Learned estimates of DFT results for materials that may not exist.

Compound  Space group  Method  Result
F-43m ZnSe(110) on Fm-3m BaF2(110)  -  ML-r2SCAN+rVV10 with HSE06 band edges  valence offset (film less substrate) 4.39 eV
orthorhombic Y₃Rh₄As₄  Immm, orthorhombic  ML-r²SCAN  formation energy -1.13 eV per atom